| Crystal | Symmetry | Case | Theory | ΔEf without atomic relaxation [eV] |
|---|---|---|---|---|
| Fr₃Bi₂Br₉ | P3̄m1 | neutral point defect V_Br, Br-rich | ML-r2SCAN+rVV10 | 2.7 |
| BaCu₂O₄ | I4₁/a | neutral point defect V_Ba, Ba-rich | ML-r2SCAN | 10 |
| SrMg₁₁ | I4₁/amd | neutral point defect V_Sr, Sr-rich | ML-r2SCAN | 2.5 |
| Si(MoO₄)₂ | C2/c | neutral point defect V_Mo, Mo-rich | ML-r2SCAN+rVV10 | 18 |
| PbVO₄F | P2₁/c | neutral point defect v_O, O-rich | ML-r2SCAN | 3.3 |
| In₂TeSe₄ | C2/m | neutral point defect V_Se, Se-rich | ML-r2SCAN+rVV10 | 2.3 |
| CaAl₂As₂ | P2₁/c | neutral point defect V_Ca, Ca-rich | ML-r2SCAN+rVV10 | 4.1 |
| ZnAl | Pm-3m | neutral Zn vacancy, Zn-rich | ML-r2SCAN | 0.44 |
| YZnBiPd₂Rh | Cmc2₁ | neutral point defect V_Y, Y-rich | ML-r2SCAN | 4.3 |
| CrNbSe₅ | P2₁/m | neutral point defect V_Se, Se-rich | ML-r2SCAN+rVV10 | 1.7 |
| Co₂VSi₂ | P3̄m1 | neutral point defect v_V, V-rich | ML-r2SCAN | 2.5 |
| rhodium aluminide | Pm3̄m | neutral point defect V_Rh, Rh-rich | ML-r2SCAN | 2.5 |
| CoIr₃Si₄ | P2₁/m | neutral point defect V_Si, Si-rich | ML-r2SCAN | 3.3 |
| WSeO₆ | Amm2 | neutral point defect V_O, O-rich | ML-r2SCAN | 2.1 |
| V₄SiS₈ | F4̄3m | neutral point defect v_Si, Si-rich | ML-r2SCAN+rVV10 | 3.3 |
| CaRhBN | P4/nmm | neutral point defect V_Rh, Rh-rich | ML-r2SCAN | 1.6 |
| Ho3TlC | Pm-3m | neutral C vacancy, C-rich | ML-r2SCAN | 2.0 |
| Ba₃Ga₃TaTi₂O₁₄ | P321 | neutral point defect V_Ga, Ga-rich | ML-r2SCAN | 11 |
| Sr₉Na₂Mg₄O₁₄ | P1̄ | neutral point defect V_Mg, Mg-rich | ML-r2SCAN | 9 |
| Lu5Sc7Al2As3Se3 | C2/m | neutral Al vacancy, Al-rich | ML-r2SCAN | 2.4 |
| LaNb₂Al₂₀ | Fd3̄m | neutral point defect V_Al, Al-rich | ML-r2SCAN | 0.8 |
| Si₆O₁₀N₁₀F₂ | P2₁/c | neutral point defect V_O, O-rich | ML-r2SCAN+rVV10 | 4.4 |
| Na₃As₉B₃₆C | R3m | neutral point defect V_As, As-rich | ML-r2SCAN | 4.9 |
| Zn₂Sc₂O₅ | C2/c | neutral point defect V_O, O-rich | ML-r2SCAN | 5 |